# Properties predicted by machine learning for possibly hypothetical materials

- HfS3Sn [Pnma], vanadium incorporated on the hafnium sublattice: ML-r²SCAN+rVV10 with HSE06 band edges (remark: further charges may be stable) (0/-) level relative to the valence band maximum 0.48 eV
- amorphous Ge0.03Te0.62Se0.35: ML-r²SCAN+rVV10 (remark: a learned potential made the glass) volumetric mass density 5.29 g/cm^3
- cubic TbNiSb (110) on top of GeO2 (01-11) [P3221]: ML-r²SCAN+rVV10 (remark: this method failed a lab check) work of interfacial separation 2.03 J m⁻²
- amorphous Al0.48Ni0.44Zr0.08: ML-r²SCAN (remark: a learned potential made the glass) ΔEf -0.46 eV atom⁻¹